Predictions of a model fitted to DFT for possibly hypothetical materials (not simulated directly)

crystal, symmetry, case, method, remark, transition level above valence band (0/-1) [eV]
HgGa4As4Te, R3m, Te vacancy, ML-DD-RSH-CAM, further charges may be stable, 0.6
AlTaO4, I-4m2, N on O's site, ML-DFT-HSE06, further charges may be stable, 2.0
Ba2HLaO3, "P4/nmm, No. 129", hydrogen vacancy (V_H), ML-DD-RSH-CAM, further charges may be stable, 4.6
ErNaS2, "R-3m, No. 166", nitrogen at the sulfur position (N_S), ML-DFT-HSE06, further charges may be stable; 4f levels left out, 0.7
Ag2LiNa3Se3, "Pnma, No. 62", antisite lithium on the selenium sublattice (Li_Se), ML-DFT-HSE06, further charges may be stable, 1.6
AlNOZn, "Pmc2_1, No. 26", boron at the nitrogen position (B_N), ML-r2SCAN with HSE06 band edges, further charges may be stable, 2.5
Mg3N2, Ia-3, C on N's site, ML-DD-RSH-CAM, further charges may be stable, 2.2
Rb2SrCeO4, P2/m, Sr on Rb's site, ML-r2SCAN with HSE06 band edges, further charges may be stable, 3.8